Estimates for ideal, clean interfaces

F-43m HoNiSb(110) with a Fm-3m Cu(110) overlayer | ML-estimated r2SCAN+rVV10 (remark: this method failed a lab check: work of separation) | work of separation (WoS): 2.6 J/m2
I-4 Cu2ZnSnSe4(001) with a Fm-3m Cs2TeBr6(100) overlayer | ML-estimated r2SCAN+rVV10 | work of separation (WoS): 0.4 J/m2
Cc Ga2Se3(010) with a Pm-3m ZrIr3(100) overlayer | ML-estimated r2SCAN+rVV10 (remark: this method failed a lab check: work of separation) | work of separation (WoS): 2.5 J/m2
Im-3m K(110) on Pm-3m TmTl(100) | ML-estimated r2SCAN+rVV10 | work of separation (WoS): 1 J/m2
I-42d CuInSe2(101) with a Pm-3m ScPt3(100) overlayer | ML-estimated r2SCAN+rVV10 (remark: this method failed a lab check: work of separation) | work of separation (WoS): 2 J/m2
Pb(111) on TaN-ended Ta2N(10−11) (ε-Fe2N structure) | ML-estimated r2SCAN+rVV10 (remark: this method has passed no lab check, and failed one on pairs that react) | interfacial cleavage energy: 1.6 J/m2
C2/m TaSb2(001) on Pm-3m LaPd3(111) | ML-estimated r2SCAN+rVV10 | work of separation (WoS): 2.7 J/m2
R-3m GeSb2Te4(0001) with a Fm-3m TaC(100) overlayer | ML-estimated r2SCAN+rVV10 (remark: this method failed a lab check: work of separation) | work of separation (WoS): 0.7 J/m2
Imm2 Cu2SnTe3(010) with a Fm-3m TaC(100) overlayer | ML-estimated r2SCAN+rVV10 | work of separation (WoS): 0.9 J/m2
Sr(001) on a BaO-terminated cubic perovskite-structured BaSnO3(001) substrate | ML-estimated r2SCAN+rVV10 (remark: this method failed a lab check: a work of adhesion's change between two substrates) | interfacial cleavage energy: 0.9 J/m2
Fm-3m Rh(100) on P6222 NbSi2(0001) | ML-estimated r2SCAN+rVV10 | work of separation (WoS): 5.3 J/m2
I4_1/amd YPO4(110) with a Pmmn Ag3Sn(021) overlayer | ML-estimated r2SCAN+rVV10 (remark: this method failed a lab check: work of separation) | work of separation (WoS): 0.5 J/m2
Cmc2_1 K2Se3(110) with an I4/mmm Dy2O2Te(101) overlayer | ML-estimated r2SCAN+rVV10 | work of separation (WoS): 0.6 J/m2
Ni(111) on a C40-structured NbSi2(0001) substrate | ML-estimated r2SCAN+rVV10 (remark: this method has passed no lab check, and failed one on pairs that react) | interfacial cleavage energy: 4.5 J/m2
Fm-3m Rb2Se(110) with a P6/mmm LaZn5(10-10) overlayer | ML-estimated r2SCAN+rVV10 (remark: this method failed a lab check: work of separation) | work of separation (WoS): 0.9 J/m2
P-3m1 CaMg2Sb2(0001) with a R-3m Ge4As2Te7(0001) overlayer | ML-estimated r2SCAN+rVV10 | work of separation (WoS): 0.4 J/m2